Surrogate-model predictions for possibly hypothetical materials

- In (101)/1L-MoS₂ junction: ML-r2SCAN+rVV10 with HSE06 band edges (remark: this method failed a lab check) n-type barrier height 0.24 eV
- ZrSiSe/1L-ZrS₂ junction: ML-r2SCAN+rVV10 with HSE06 band edges (remark: this method failed a lab check) n-type barrier height 0.28 eV
- VN (100)/1L-HfS₂ junction: ML-r2SCAN+rVV10 with HSE06 band edges (remark: this method failed a lab check) n-type barrier height 0.26 eV
- Re (101̄0)/1L-MoS₂ junction: ML-r2SCAN+rVV10 with HSE06 band edges (remark: this method failed a lab check) n-type barrier height 0.74 eV
- Au (111)/1L-HfS₂ junction: ML-r2SCAN+rVV10 with HSE06 band edges (remark: this method failed a lab check) n-type barrier height 0.31 eV
- TiSe₂/1L-BiOCl junction: ML-r2SCAN+rVV10 with HSE06 band edges (remark: this method failed a lab check) n-type barrier height 0.79 eV
- monolayer PbI2 on Ta(111): ML-r2SCAN+rVV10 with HSE06 band edges (remark: this method failed a lab check) n-type barrier height -0.10 eV
- TiTe₂/1L-PdS₂ junction: ML-r2SCAN+rVV10 with HSE06 band edges (remark: this method failed a lab check) n-type barrier height 0.97 eV
- Bi (011̄2)/1L-Sb₂Te₃ junction: ML-r2SCAN+rVV10 with HSE06 band edges (remark: this method failed a lab check) n-type barrier height -0.15 eV
- monolayer ZrS2 on PtTe: ML-r2SCAN+rVV10 with HSE06 band edges (remark: this method failed a lab check) n-type barrier height 0.29 eV
- RhTe₂/1L-MoSSe (Se side down) junction: ML-r2SCAN+rVV10 with HSE06 band edges (remark: this method failed a lab check) n-type barrier height 1.19 eV
- monolayer SnS on TiC(100): ML-r2SCAN+rVV10 with HSE06 band edges (remark: this method failed a lab check) n-type barrier height 1.35 eV
- TiSe₂/1L-PtSe₂ junction: ML-r2SCAN+rVV10 with HSE06 band edges (remark: this method failed a lab check) n-type barrier height 1.24 eV
- Cu (100)/1L-α-In₂Se₃ (octahedral In down) junction: ML-r2SCAN+rVV10 with HSE06 band edges (remark: this method failed a lab check) n-type barrier height -0.44 eV
- monolayer MoSi2N4 on Td-WTe2: ML-r2SCAN+rVV10 with HSE06 band edges (remark: this method failed a lab check) n-type barrier height 0.95 eV
- Cd (0001)/1L-arsenene junction: ML-r2SCAN+rVV10 with HSE06 band edges (remark: this method failed a lab check) n-type barrier height 0.49 eV
- Al (100)/1L-SnS₂ junction: ML-r2SCAN+rVV10 with HSE06 band edges (remark: this method failed a lab check) n-type barrier height 0.71 eV
- VTe₂/1L-α-In₂Se₃ (tetrahedral In down) junction: ML-r2SCAN+rVV10 with HSE06 band edges (remark: this method failed a lab check) n-type barrier height 0.87 eV
- Ru (112̄0)/1L-InSe junction: ML-r2SCAN+rVV10 with HSE06 band edges (remark: this method failed a lab check) n-type barrier height 1.03 eV
- Ta (111)/1L-BiOI junction: ML-r2SCAN+rVV10 with HSE06 band edges (remark: this method failed a lab check) n-type barrier height -0.69 eV
- Al (100)/1L-MoSi₂N₄ junction: ML-r2SCAN+rVV10 with HSE06 band edges (remark: this method failed a lab check) n-type barrier height 0.65 eV
- monolayer GaTe on Ti3C2Cl2: ML-r2SCAN+rVV10 with HSE06 band edges (remark: this method failed a lab check) n-type barrier height 1.04 eV
- monolayer SnSe2 on Y(0001): ML-r2SCAN+rVV10 with HSE06 band edges (remark: this method failed a lab check) n-type barrier height 0.27 eV
- monolayer WSi2N4 on Td-WTe2: ML-r2SCAN+rVV10 with HSE06 band edges (remark: this method failed a lab check) n-type barrier height 1.58 eV
- CuZn (110)/1L-PdS₂ junction: ML-r2SCAN+rVV10 with HSE06 band edges (remark: this method failed a lab check) n-type barrier height 0.60 eV
- TaSe₂/1L-ZrSe₂ junction: ML-r2SCAN+rVV10 with HSE06 band edges (remark: this method failed a lab check) n-type barrier height 0.64 eV
- RuAl (110)/1L-h-BN junction: ML-r2SCAN+rVV10 with HSE06 band edges (remark: this method failed a lab check) n-type barrier height 3.05 eV
- 1T-TaSe₂/1L-SnO junction: ML-r2SCAN+rVV10 with HSE06 band edges (remark: this method failed a lab check) n-type barrier height 2.66 eV
- monolayer MoSSe (S side down) on Rh(100): ML-r2SCAN+rVV10 with HSE06 band edges (remark: this method failed a lab check) n-type barrier height 0.75 eV
- Ag (111)/1L-MoSe₂ junction: ML-r2SCAN+rVV10 with HSE06 band edges (remark: this method failed a lab check) n-type barrier height 0.46 eV
- Ru (112̄0)/1L-MoSSe (Se side down) junction: ML-r2SCAN+rVV10 with HSE06 band edges (remark: this method failed a lab check) n-type barrier height 1.02 eV
- Bi (0001)/1L-α-In₂Se₃ (tetrahedral In down) junction: ML-r2SCAN+rVV10 with HSE06 band edges (remark: this method failed a lab check) n-type barrier height 0.32 eV